Within ML-DFT (r2SCAN), orthorhombic Ru₂NiAl₃Na (No. 55) is found to have a rms Fermi velocity of 4.49 ×10⁵ m/s. Within ML-DFT (r2SCAN), orthorhombic RhTi₃P₂ (No. 39) is found to have a rms Fermi velocity of 1.87 ×10⁵ m/s. Within ML-DFT (r2SCAN), orthorhombic Ir₂Mo₂GeB₅ (No. 44) is found to have a rms Fermi velocity of 4.12 ×10⁵ m/s. Within ML-DFT (r2SCAN), orthorhombic PtW₂Ti (No. 40) is found to have a rms Fermi velocity of 2.92 ×10⁵ m/s. Within ML-DFT (r2SCAN), cubic InVNi₂ (No. 225) is found to have a rms Fermi velocity of 2.57 ×10⁵ m/s. orthorhombic ZrNb₈Bi₃Sb₅Pt₄ (No. 47) was studied in ML-DFT (r2SCAN), where its rms Fermi velocity equals 3.08 ×10⁵ m/s. Within ML-r2SCAN+U, rhombohedral NpEuO₄ (No. 166) is found to have a rms Fermi velocity of 0.88 ×10⁵ m/s. Within ML-DFT (r2SCAN), ScNiSn2 (Cmcm) is found to have a rms Fermi velocity of 4.83 ×10⁵ m/s.